Machine-learning estimates for possibly hypothetical materials (not simulated directly)

We ran ML-r2SCAN+rVV10 and r2SCAN on InAcCaSrSe$_5$ (No. 1) and found that its magnitude of d$_h$ is 4.52 pC/N.
When HgCdTe2 (I-42d) is calculated with ML-r2SCAN+rVV10 and r2SCAN, the magnitude of d$_h$ is 0.04 pC/N.
We ran ML-r2SCAN+rVV10 and r2SCAN on In$_2$Al$_2$CaBaSe$_8$ (No. 4) and found that its magnitude of d$_h$ is 2.79 pC/N.
We ran ML-r²SCAN on SrNaSiHO$_4$ (No. 19) and found that its magnitude of d$_h$ is 0.00 pC/N.